Within ML-r²SCAN+rVV10, RbK2CuS2 (space group I4/mmm) is found to have a predicted minimum direct band gap of 2.5 eV. Within ML-r²SCAN shifted to the HSE06 gap, Rb$_2$VOF$_5$ (space group I4mm) is found to have a predicted absorption onset relative to the band gap of 0.19 eV. C$_8$H$_{24}$InPGe$_2$ (space group P-1) was studied in ML-r²SCAN+rVV10 shifted to the HSE06 gap, where its V-number equals 30. the HoMo$_2$SbO$_9$ (001) surface (space group C2/c) was studied in ML-r²SCAN, where its occupied surface-state energy relative to the VBM equals 0.18 eV. NaYIrO$_4$ (space group I4mm) was studied in ML-r²SCAN, where its minimum unscreened plasma frequency equals 0.0 eV. Within ML-r²SCAN, K$_3$In(AsO$_4$)$_2$ (space group Aea2) is found to have a predicted direct band gap deformation potential ∂E$_g$,dir/∂ln V of -3.2 eV. AlZn$_2$In$_3$Cu$_7$Au$_2$ (space group C2/c) was studied in ML-r²SCAN, where its longitudinal sound velocity v$_L$ equals 4.0 km s⁻¹. Within ML-r²SCAN, SrLaNi2P2 (space group P3) is found to have a cohesive energy per atom with spin-orbit coupling (SOC) of 4.7 eV/atom. Within ML-HSE06, ZnMgO(SeO$_3$)$_2$ (space group P2$_1$/c) is found to have a RI of 1.7. Y$_4$NbSi$_3$ (space group P-31m) was studied in ML-r²SCAN, where its λ × ρ$_0$ equals 35 ×10⁻¹⁶ Ω m². Within ML-r²SCAN, BaSrIn$_2$Bi$_5$ (space group P6$_3$/mmc) is found to have a minimum unscreened plasma frequency of 2.8 eV. SmRhAs$_3$ (space group I4mm) was studied in ML-r²SCAN, where its Young's modulus equals 99 GPa.